ML estimates for materials that may not exist (not calculations):

Compound & Space group & Functional & Rms Fermi velocity [×10⁵ m/s] \\
\hline
Y6Co2Pt & Immm & ML-r2SCAN & 1.7 \\
Zn22InSnWAu & Pmm2 & ML-r2SCAN & 7.3 \\
La2Sb2Si & Cmcm & ML-r2SCAN & 5.6 \\
Ni2IrSi & P4/mmm & ML-r2SCAN & 3.5 \\
Ag7BiGe3O12 & P312 & ML-r²SCAN+rVV10 & 1.2 \\
PdAl2Ge & R3m & ML-r2SCAN & 10 \\
Ti3Zn5 & Pmma & ML-r2SCAN & 3.1 \\
LaFe2As2 & P-3m1 & ML-r2SCAN & 2.1 \\
Sr4WAl3 & Cmmm & ML-r2SCAN & 3.2 \\
AgAu3Ga5 & P63/mcm & ML-r2SCAN & 9 \\
Ca5Rh2Bi & I4/mcm & ML-r2SCAN & 3.2 \\
Sc2Mg3Zr2 & Cmmm & ML-r2SCAN & 3.4 \\
BaTaSn4 & Cmcm & ML-r2SCAN & 4.7 \\
Mn3Cu4Au2 & C2/m & ML-r2SCAN & 6.1 \\
Ac2YMg9Sn6Au2 & C2 & ML-r2SCAN & 4.1 \\
Mn3GeTe3 & I4132 & ML-r²SCAN+rVV10 & 2.7 \\